Estimated by a model fitted to DFT

ML-r2SCAN+rVV10 gives an YMg(111)/Mg4Ta2O9(0001) junction (remark: this method failed a lab check: work of separation) a separation work of 2.17 J/m².
ML-r2SCAN+rVV10 gives a GaSb(110)/GaGeTe(0001) junction a separation work of 0.19 J/m².
ML-r2SCAN+rVV10 gives a Pt3Si(110)/Tc(0001) junction a separation work of 4.69 J/m².
ML-r2SCAN+rVV10 predicts that a Na(100)/β-Co(110) junction has a separation work of 1.32 J/m².
ML-r2SCAN+rVV10 predicts that a Pd16S7(110)/ScPdSb(110) junction (remark: this method failed a lab check: work of separation) has a separation work of 2.66 J/m².
ML-r2SCAN+rVV10 gives P6/mmm LaCu2(10-10) on I-42m Cu2CdSiTe4(110) (remark: this method failed a lab check: work of separation) a separation work of 2.03 J/m².
ML-r2SCAN+rVV10 gives an Ir4Si5(10-1)/NbGa3(101) junction a separation work of 3.08 J/m².
ML-r2SCAN+rVV10 predicts that the interface between Pt3Sn(111) and B-terminated VB2(0001) (aluminium diboride structure) (remark: this method has passed no lab check, and failed one on pairs that react) has an ideal work of separation (W_sep) of 2.86 J/m².
ML-r2SCAN+rVV10 gives a BaSiN2(010)/CaF2(110) junction a separation work of 0.64 J/m².
ML-r2SCAN+rVV10 predicts that P6/mmm NbAu2(10-10) on Pnma Cr3C2(001) has a separation work of 5.18 J/m².
ML-r2SCAN+rVV10 predicts that a NiAl(111)/Ti2Se(100) junction has a separation work of 3.35 J/m².
ML-r2SCAN+rVV10 predicts that a SrSn(010)/Zr2Ni(101) junction has a separation work of 1.34 J/m².